Surrogate-model predictions

- bixbyite Y2O3, +3 state of the N interstitial: surrogate HSE06 diffusion barrier 1.09 eV
- HfZrO4 in Pc, Hf vacancy as a nearest neighbour of a single Sr atom replacing Hf, an ordered alloy: ML-HSE06 binding energy associated with Sr_Hf(0) + v_Hf(0) → Sr_Hf–v_Hf(0) 1.74 eV